Surrogate-model predictions

At the ML-estimated r2SCAN+rVV10 level, bcc Cr (111) on chalcopyrite AgAlTe2 (110) (remark: this method failed a lab check: work of separation) shows an ideal work of separation (W_sep) of 1.8 J m-2.
According to ML-estimated r2SCAN+rVV10, Sb(0001) on GaN(10−10) (wurtzite structure) (remark: this method failed its lab check) has a separation work of 0.6 J m-2.
According to ML-estimated r2SCAN+rVV10, tetragonal ZnSiAs2 (110) on orthorhombic Sb2S3 (100) has an ideal work of separation (W_sep) of 0.4 J m-2.
At the ML-estimated r2SCAN+rVV10 level, P6/mmm LaGa2(0001) on Pnma AlO2H(100) (remark: this method failed a lab check: work of separation) shows an ideal work of separation (W_sep) of 0.8 J m-2.
At the ML-estimated r2SCAN+rVV10 level, cubic PdCu3 (100) on hexagonal Nb5N6 (10-10) shows an ideal work of separation (W_sep) of 3.5 J m-2.
According to ML-estimated r2SCAN+rVV10, hexagonal Mg (0001) on orthorhombic Y4C5 (010) has an ideal work of separation (W_sep) of 1.7 J m-2.
At the ML-estimated r2SCAN+rVV10 level, tetragonal NbAs (001) on tetragonal Cu2ZnGeSe4 (001) (remark: this method failed a lab check: work of separation) shows an ideal work of separation (W_sep) of 2.3 J m-2.
According to ML-estimated r2SCAN+rVV10, Pm-3m BaMoO3(110) on I4/mcm CuAl2(110) has an ideal work of separation (W_sep) of 1.8 J m-2.